trigonal ScHf6N9 [P-31m, no. 162] was studied in ML-r2SCAN, where its effective mass of electrons equals 0.63 mₑ.

The (10-14) surface of MgHf(BO3)2 [R-3] was studied in ML-RPBE, where its N adsorption energy (RPBE) equals 2.72 eV.

rhombohedral AgCNO [R-3, no. 148] was studied in ML-r2SCAN, where its effective mass of electrons equals 1.43 mₑ.

Within ML-r2SCAN, hexagonal Ti4Ga2N3 [P63/mmc, no. 194] is found to have a modulus of rigidity of 124 GPa.